This document contains no calculations or measurements, only machine-learned estimates of what each named method would give. Some random noise has been added.

The ML-HSE number for the binding energy Eb for neutral defects (positive means attraction) of the tellurium-molybdenum pair (Te(Ge)–Mo(Ge)) in α-germanium is 1.57 eV.
Here the Eb (isolated defects minus complex) for neutral pair from neutral constituents for a pair made of Te on a lattice site and As on a lattice site in diamond cubic Si (Fd-3m) is given by ML-HSE as 0.50 eV.
The interface segregation energy (referenced to the dopant inside the semiconductor, negative if the best interface site attracts it) obtained with ML-r²SCAN for the Sb_Ge substitutional defect where Sc0.9Si0.1O1.55 meets Ge(001) (remark: an idealized interface; a learned potential made the glass) is -0.20 eV.
ML-HSE | the Ta adatom and a single vanadium atom replacing Te on neighbouring sites in ML MoTe2 | neutral-state binding energy | 2.5 eV
Within ML-HSE, the E_b for neutral defects (positive means attraction) for the vacancy-yttrium pair (Vac_O–Y_Ti) in anatase TiO₂ comes to 2.87 eV.
Based on ML-HSE, the cluster binding energy (isolated neutral vacancy and dopants minus the neutral cluster) for a dopant-vacancy complex of composition GeS2V in diamond cubic Si (Fd-3m, No. 227) is estimated at 6.35 eV.
With ML-r2SCAN+rVV10, the relaxed work of separation for a layer of Ca(111) on a substrate of Ti-terminated 211 MAX-type Ti2AlC(0001) with Cl at a coverage of 0.71 ML sandwiched between them (remark: this method has passed no lab check, and failed one on pairs that react) is about 1.2 J/m2.
Density functional theory with ML-HSE puts the binding energy (positive if they attract) (between neutral defects) for a defect pair of a fluorine interstitial and a substitutional niobium atom in diamond cubic Si (Fd-3m) at 1.9 eV.
Next is the N_i defect attached to the dopant-decorated vacancy Be3V in diamond-cubic germanium (Fd-3m), where ML-HSE puts the neutral-interstitial binding energy at 4.5 eV.
The ML-r2SCAN+rVV10 data give the film-substrate work of separation (including relaxation, with the impurity remaining on the surface where it is more stable) for La(001) in contact with A-type sesquioxide-type La2O3(0001) across an interface containing 12.7 O atoms per square nanometre (remark: this method failed a lab check: a work of adhesion's change between two substrates) as 1.0 J/m2.
[ML-r2SCAN+rVV10] The separation energy per unit area (after relaxation, impurity kept on the side that minimizes the energy) for Ta(110) on Mn5Si3-type Ti5Si3(10-10) with 9.2 O atoms per square nanometre trapped beneath the film (remark: this method has passed no lab check, and failed one on pairs that react) is 2.8 J/m2.
In the ML-r2SCAN+rVV10 description of TiSi2(111) (C49 type) covered first with F at a dose of 1.4e15 cm^-2 and then with Au(111) (remark: this method has passed no lab check, and failed one on pairs that react), the relaxed work of adhesion is 0.57 J/m2.
Going by ML-HSE, the complex binding energy (> 0 is attractive) for neutral pair from neutral constituents for the B interstitial paired with vanadium substituting for Sn in rutile tin(IV) oxide (P4₂/mnm) should be 1.1 eV.
Question: For the Mn interstitial where Tm0.7Al0.3O0.91N0.39 meets SiGe3(001) (remark: an idealized interface; a learned potential made the glass), what is the interfacial segregation energy (energy at the preferred interface site, taking the semiconductor interior as zero) in ML-r²SCAN? Answer: -2.4 eV.
According to ML-HSE, the complex binding energy for neutral defects (energy cost of separating the pair) for the O–Ta complex (O_i–Ta_Ge) in α-Ge equals about 2.1 eV.
For a single Nb interstitial at the RhSb/Si(001) interface (remark: an idealized interface), the ML-r²SCAN segregation energy (energy change on moving the dopant from inside the semiconductor to its most stable interface site) is -2.6 eV.
If ML-HSE is used for the defect in diamond cubic Si (Fd-3m, No. 227) made by adding an interstitial Pd atom to a complex of one vacancy and three Be on adjoining lattice sites, the resulting capture energy (drop in energy on adding one neutral interstitial to the neutral cluster) is 2.88 eV.
